Estimated by a model fitted to DFT

With estimated HSE, we obtain for a lithium interstitial defect complexed with interstitial oxygen (Li_i–O_i) in baddeleyite-type HfO2 (remark: shallow levels aren't counted) a (+1/−1) transition level above the valence band of 2.12 eV. With estimated r²SCAN, we obtain for Si_i diffusion in monoclinic Al2O3 (C2/m, No. 12) (θ-phase, +2 charge state) a migration barrier of 1 eV. With estimated HSE, we obtain for fluorine on the carbon site complexed with a lithium interstitial defect (F_C–Li_i) in beta-SiC a complex binding energy (positive means attraction) for neutral defects of 0.59 eV. Calculations on interstitial Cl next to interstitial Ga in wurtzite GaN (P63mc) with ML-predicted HSE (remark: shallow levels aren't counted) yield a (+4/+3) transition level below the conduction band of 2.3 eV. Calculations on I on O's site next to Zr on Ga's site in InGaZnO4 (P2/m) (an ordered alloy) with ML-HSE yield a complex binding energy (positive means attraction) for Fermi level in the middle of the gap of -0.32 eV.